Estimates, from a fitted model

# ML-estimated electron effective mass [m₀]; ML-estimated band gap [electronvolts]; ML-estimated Debye temperature [kelvins]
CsHgSb | 0.084 0.48 128
Al0.12Ga0.88As | 0.064 1.55 342
YAgS2 | 0.74 2.59 244
Na2Hg2S3 | 0.339 2.44 165
Rb3Cd13SiAs11 | 0.078 0.71 184
HgBr0.8Cl0.2 | 0.383 2.76 107
S4Ta (space group No. 124) | 0.85 1.05 228
Sr2MgSb2 | 0.343 1.20 226